# Properties predicted by machine learning for known or invented materials

Task: estimate the ML-DFT-r2SCAN result for amorphous Si61C14H20Se5 at 2.292 g/cm³ (remark: a learned potential made the glass).
Answer: static dielectric constant 14.2

Task: estimate the ML-DFT-r2SCAN result for amorphous Hf76Ba24 oxynitride with 25% N (remark: a learned potential made the glass).
Answer: static dielectric constant 18.5

Q: What does ML-DFT-r2SCAN give for amorphous Si34Al21Se45 (remark: a learned potential made the glass)?
A: The static dielectric constant is 9.4.

Task: estimate the ML-DFT-r2SCAN result for amorphous Hf85Ba11B4 oxide (remark: a learned potential made the glass).
Answer: static dielectric constant 17.4

Q: What does ML-DFT-r2SCAN give for amorphous Zr53Mg24La14Ta9 oxide (remark: a learned potential made the glass)?
A: The static dielectric constant is 21.6.

Q: What does ML-DFT-r2SCAN give for amorphous Hf39Ta33La20Al8 oxide (remark: a learned potential made the glass)?
A: The static dielectric constant is 19.3.

Q: What does ML-DFT-r2SCAN give for glassy Si14Nb9.5Ti8.3O68.3 (remark: a learned potential made the glass)?
A: The static dielectric constant is 10.8.

Task: estimate the ML-DFT-r2SCAN result for amorphous Ti91Co9 oxide (remark: a learned potential made the glass).
Answer: static dielectric constant 31.1

Q: What does ML-DFT-r2SCAN give for glassy Ta21.2Ti6.8Sr2.8O69.3 (remark: a learned potential made the glass)?
A: The static dielectric constant is 20.4.

Task: estimate the ML-DFT-r2SCAN result for glassy Hf16.5La10.2Si5.3Zr3.2O65 (remark: a learned potential made the glass).
Answer: static dielectric constant 18.6

Task: estimate the ML-DFT-r2SCAN result for glassy Hf18.2Lu14.6Si3.6O59.8N3.8 (remark: a learned potential made the glass).
Answer: static dielectric constant 16.4

Q: What does ML-DFT-r2SCAN give for glassy Al31.1P6.4O62.5 (remark: a learned potential made the glass)?
A: The static dielectric constant is 7.22.

Task: estimate the ML-DFT-r2SCAN result for glassy Sn16.3In15.2Zn6.5O62 (remark: a learned potential made the glass).
Answer: static dielectric constant 15.4

Q: What does ML-DFT-r2SCAN give for amorphous Si85B15 oxynitride with 72% N (remark: a learned potential made the glass)?
A: The static dielectric constant is 6.97.

Task: estimate the ML-DFT-r2SCAN result for glassy Si21.6Bi9.4Zr3.8O65.1 (remark: a learned potential made the glass).
Answer: static dielectric constant 9.1

Task: estimate the ML-DFT-r2SCAN result for amorphous Ag oxynitride with 14% N (remark: a learned potential made the glass).
Answer: static dielectric constant 18.8

Task: estimate the ML-DFT-r2SCAN result for glassy gallium-germanium-tellurium (9 at.% Ga, 10 at.% Ge and 81 at.% Te) (remark: a learned potential made the glass).
Answer: static dielectric constant 29.5

Q: What does ML-DFT-r2SCAN give for a-TiZrPbOx (Ti:Zr:Pb = 43:33:24) (remark: a learned potential made the glass)?
A: The static dielectric constant is 25.5.

Task: estimate the ML-DFT-r2SCAN result for amorphous Ta67Zr20La13 oxide (remark: a learned potential made the glass).
Answer: static dielectric constant 20.4

Task: estimate the ML-DFT-r2SCAN result for glassy Si26.9Zn3.8Ge2.4Al1.7O65.1 (remark: a learned potential made the glass).
Answer: static dielectric constant 4.60

Q: What does ML-DFT-r2SCAN give for glassy Bi21.4Ti9.2Si6.3O63.1 (remark: a learned potential made the glass)?
A: The static dielectric constant is 23.7.

Q: What does ML-DFT-r2SCAN give for glassy germanium-antimony-tellurium (30 at.% Ge, 23 at.% Sb and 47 at.% Te) (remark: a learned potential made the glass)?
A: The static dielectric constant is 39.8.

Task: estimate the ML-DFT-r2SCAN result for glassy Hf22.4Zr11.4Al5.5O30.3N30.3 (remark: a learned potential made the glass).
Answer: static dielectric constant 24.4

Q: What does ML-DFT-r2SCAN give for glassy Zr23Y12.4O64.6 (remark: a learned potential made the glass)?
A: The static dielectric constant is 22.2.

Q: What does ML-DFT-r2SCAN give for glassy Ga18.4In16Ge4.7O60.9 (remark: a learned potential made the glass)?
A: The static dielectric constant is 13.1.

Q: What does ML-DFT-r2SCAN give for melt-quenched amorphous Bi–Al–Y–O–N (19.6 at.% Bi, 18.7 at.% Al, 6.2 at.% Y, 33.3 at.% O and 22.2 at.% N) (remark: a learned potential made the glass)?
A: The static dielectric constant is 19.1.

Q: What does ML-DFT-r2SCAN give for glassy B29.6P7.4O63 (remark: a learned potential made the glass)?
A: The static dielectric constant is 3.93.

Q: What does ML-DFT-r2SCAN give for glassy indium-germanium-sulfur (17 at.% In, 17 at.% Ge and 66 at.% S) (remark: a learned potential made the glass)?
A: The static dielectric constant is 10.3.

Q: What does ML-DFT-r2SCAN give for glassy Nb19.7Ga6.1Zn3.5Sn2.9O67.7 (remark: a learned potential made the glass)?
A: The static dielectric constant is 18.4.

Q: What does ML-DFT-r2SCAN give for glassy Ta19.5Nb5.8Ge3.8O70.9 (remark: a learned potential made the glass)?
A: The static dielectric constant is 17.7.

Q: What does ML-DFT-r2SCAN give for a-TiHfSrTaOx (Ti:Hf:Sr:Ta = 49:29:16:6) (remark: a learned potential made the glass)?
A: The static dielectric constant is 21.3.

Q: What does ML-DFT-r2SCAN give for glassy Ta17.8Zr8.7Al4.7O68.8 (remark: a learned potential made the glass)?
A: The static dielectric constant is 17.9.